Calculated results with some random noise added

Q: What does approximate HSE06 give for the O–Al complex (O_i–Al_Si) in beta-Si3N4 [P63/m]?
A: The binding energy Eb for Al_Si^0 + O_i^+1 -> (Al_Si-O_i)^+1 (positive if bound) is 0.77 eV.